A fitted model's guesses for known or invented materials (not first-principles results).

ML-DFT-r2SCAN predicts that LiCu3AlSbO6 [#182] has a mean atomic volume of 11.0 Å³/atom.
ML-r2SCAN+rVV10 gives C16H48Si8 [#2] a mean atomic volume of 9.84 Å³/atom.
ML-DFT-r2SCAN gives Mn5TaSr2 [#139] a mean atomic volume of 23.0 Å³/atom.
ML-DFT-HSE06 predicts that NbWO4 [#113] has a mean atomic volume of 11.9 Å³/atom.